| compound | symmetry | system | method | remark | result |
|---|---|---|---|---|---|
| Al(001)/NaCl(001) (rock salt type) interface | - | - | ML-r2SCAN+rVV10 | this method failed a lab check | interfacial work of separation 0.21 J m-2 |
| LaRh3 in contact with diamond(111) | - | - | ML-r2SCAN with HSE06 band edges | this method failed a lab check | electron injection barrier 4.02 eV |
| Ni4 P4 Y3 | Immm | (010) face | ML-r²SCAN | - | work function 3.72 eV |
| O2 P1 | R3m | - | ML-r²SCAN | without LO-TO splitting | highest phonon wavenumber at q = 0 (without LO–TO splitting) 1244 cm^-1 |
| Al2 Rh1 Zn1 | I4/mmm | paired Rh-on-Al and Al-on-Rh antisites, charge: 0 | ML-r²SCAN | - | ΔE for site exchange of a nearby atom pair 1.72 eV |
| α-MgSO4 | - | - | ML-r2SCAN+U and HSE06 | - | high-frequency dielectric constant 2.47 |
| Zr3Si gate electrode on a-ZrO2 | - | - | ML-r²SCAN | a learned potential made the glass | W_sep (unrelaxed) 3.77 J m-2 |
| α-SeO2(100)/cubic GaP(110) stack | - | - | ML-r2SCAN+rVV10 with HSE06 band edges | - | valence band offset ΔEv (positive if lower in GaP) -2.93 eV |
| Ag3 K3 P2 | R-3m | C_P defect, Δμ at the growth limit of lowest defect ΔHf | ML-r2SCAN+rVV10 with HSE06 band edges | further charges may be stable | defect formation energy with EF halfway between the VBM and CBM 3.88 eV |
| La(001) on CaMoO4(001) (scheelite structure) | - | - | ML-r2SCAN+rVV10 with HSE06 band edges | - | electron injection barrier 0.42 eV |
| K1 La2 O6 Ru1 | P-1 | (-112) face | ML-r²SCAN | - | surface energy 0.76 J m-2 |
| Cd1 I4 Rb2 | P21/m | (011) face, from the bulk band edges | ML-HSE | - | valence band maximum below the vacuum level 6.11 eV |